Estimates for ideal, clean interfaces

{"formula": "Ti5Te4(100)/YAg(110) interface", "xc": "ML-predicted r2SCAN+rVV10", "work of separation [J/m²]": 1.1}
{"formula": "Zn(0001) on MgWO4(−111) (wolframite structure)", "xc": "ML-predicted r2SCAN+rVV10", "remark": "this method failed a lab check: a work of adhesion's change between two substrates", "work of separation [J/m²]": 0.38}
{"formula": "LaCuO3(11-20)/Sr2Ru3O10(10-1) interface", "xc": "ML-predicted r2SCAN+rVV10", "work of separation [J/m²]": 1.11}
{"formula": "Pd7Se2(10-1)/InPO4(011) interface", "xc": "ML-predicted r2SCAN+rVV10", "remark": "this method failed a lab check: work of separation", "work of separation [J/m²]": 1.18}